Learned estimates of DFT results (not simulated directly):

1. orthorhombic Hf3Ru (Cmcm, #63), (041) surface: ML-r2SCAN work function 3.75 eV
2. rhombohedral AcAuO3 (R-3, #148): ML-HSE06, on the structure from r2SCAN electronic permittivity in HSE06 4.69
3. InGaP (25% In)–In0.5625Al0.4375As0.375P0.625 heterointerface, pseudomorphic on Si0.25Ge0.75(001): ML-HSE06+SOC (remark: this method failed a lab check) electron barrier from the first layer into the second 0.01 eV
4. P4/nmm BiOF(001) on Pn-3m SiC2N4(100): ML-r2SCAN+rVV10 with HSE06 band edges valence offset (film less substrate) -0.74 eV
5. monoclinic AgInTeS (Cc, #9), (221) surface: ML-r2SCAN+rVV10 surface energy 0.47 J/m²
6. amorphous arsenic-antimony-selenium (14 at.% As, 29 at.% Sb and 57 at.% Se): ML-r2SCAN+rVV10 (remark: a learned potential made the glass) Young's modulus 18.2 GPa
7. rhombohedral NiPd3O6 (R3, #146): ML-r2SCAN+U bulk modulus 201 GPa
8. rhombohedral RhZr3Se6 (R3, #146): ML-r2SCAN predicted band gap 0.00 eV
9. MgNbSnSbF11 (P-1): ML-r2SCAN+rVV10 predicted band gap 1.11 eV
10. zinc aluminate (110) with a boron phosphide (110) overlayer: ML-r2SCAN+rVV10 with HSE06 band edges valence offset (film less substrate) 3.07 eV
11. Al2GeO4(OH)2 (Pna21): ML-r2SCAN mean lattice thermal conductivity with one isotope of each element at 300 K by the Boltzmann equation in r2SCAN 9.5 W/(m K)
12. vanadium diantimonide/gallium nitride (0001): ML-r2SCAN interface energy 1.38 J/m²
13. orthorhombic Ho5Mo6Pd26RhAu9 (Pmm2, #25): ML-r2SCAN bulk modulus 174 GPa
14. NiBr2 homobilayer: ML-r2SCAN+rVV10 (remark: this method failed a lab check) work of separation 0.220 J/m²
15. LiSn7Ge7As15 (Pca21): ML-r2SCAN+rVV10 mean electron mass 0.36 electron masses
16. monoclinic RbAc3SbAsTe2 (P2/m, #10), (001) surface: ML-r2SCAN+rVV10 ionization potential 1.86 eV